Neither calculated nor measured, every value below is a machine-learned model's estimate of what the named method would find. Some random noise has been added.

Estimated complex binding energy (neutral pair from neutral constituents, > 0 is attractive) for Y substituting for Ge next to a Sc interstitial in zinc-blende Si$_{0.5}$Ge$_{0.5}$ (an ordered alloy) (ML-predicted HSE06): 2.2 eV.
Going by ML-predicted r2SCAN, the segregation energy (final minus initial energy as the dopant leaves the semiconductor interior for the best interface site) for a single Hf interstitial located at the Ge(100)/Au boundary (remark: an idealized interface) should be about -3.9 eV.
Note that the ML-predicted HSE06 pairing energy for neutral pair from neutral constituents (positive if bound) for Hf on Si's site next to Sn on Si's site in diamond cubic Si (Fd-3m) is 0.60 eV.
The ML-predicted HSE06 prediction for the total binding energy of the N3MgV complex in diamond cubic Si (Fd-3m) (remark: all defects neutral) is 8.66 eV.
For an interstitial Ni atom added to a dopant-vacancy complex of composition Zn3V in germanium, ML-predicted HSE06 gives the neutral-interstitial binding energy as about 1.5 eV.
The predicted complex binding energy (neutral pair from neutral constituents, isolated defects minus complex) for interstitial Pd next to interstitial vanadium in zinc-blende GaSb (F-43m), using ML-predicted HSE06, is 1.1 eV.
In this work, the association energy for neutral pair from neutral constituents (energy cost of separating the pair) for a silver–vacancy defect pair (Ag_i–V_Ti) in tetragonal SrTiO3 (I4/mcm) at the ML-predicted HSE06 level is 6.98 eV.
Here the interface segregation energy (referenced to the dopant inside the semiconductor, negative if the best interface site attracts it) for an interstitial S atom located at the Si(110)/Be boundary (remark: an idealized interface) is given by ML-predicted r2SCAN as -1.69 eV.
Checked the ML-predicted HSE06 binding energy (positive if they attract) (between neutral defects) for the (Co_{i}–C_{O}) defect complex in C-type Y2O3 and got 5.67 eV.
Here the relaxed work of separation (cost per unit area of detaching the film, with the impurity on the more favourable face) for the Mo(110)/La2O3(0001) interface after the addition of 0.47 ML of N (remark: not checked against measurements) is given by ML-predicted r2SCAN as about 1.26 J m⁻².
In ML-predicted HSE06, the binding energy (energy cost of separating the pair) for neutral defects associated with the cobalt–silicon complex (Co_i–Si_W) in 2H-WS2 (P63/mmc) is about 1.76 eV.
The best-site segregation energy that ML-predicted r2SCAN assigns to the Al-on-Si substitution placed at the Y3Au2 (relaxed from COD 2018283)-on-Si(100) interface (remark: an idealized interface) is -1.3 eV.
For reference, the ML-predicted r2SCAN solute segregation energy (energy with the dopant at its preferred interface site less that with it in the semiconductor) for the Al_i defect at the interface of TaB2 (AlB2 type) on Si(110) (remark: an idealized interface) is -2.5 eV.
Turning to the B interstitial paired with vanadium at a substitutional site in C (Fd-3m, No. 227), the ML-predicted HSE06 E_bind (neutral pair from neutral constituents, positive = bound) amounts to 3.3 eV.
ML-predicted r²SCAN+rVV10 interfacial work of separation (both surfaces relaxed, impurity retained by the one that binds it more strongly) for the interface between Al(111) and TiSi-terminated Ti5Si3(0001) containing 4.2e14 atoms/cm² of N (remark: this method has passed no lab check, and failed one on pairs that react): about 2.3 J m⁻².
The ML-predicted HSE06 result for the binding energy (positive if they attract) (between neutral defects) of the Ge–Cr complex (Ge(Ga)–Crᵢ) in CuAu-type In₀.₅Ga₀.₅As (ordered alloy) is 0.0 eV.
The relaxed separation work obtained with ML-predicted r²SCAN+rVV10 for the RuAl(110)/MgAl2O4(001) interface with 1.4e15 atoms/cm² of Cl (remark: this method failed a lab check: a work of adhesion's change between two substrates) is 0.6 J m⁻².
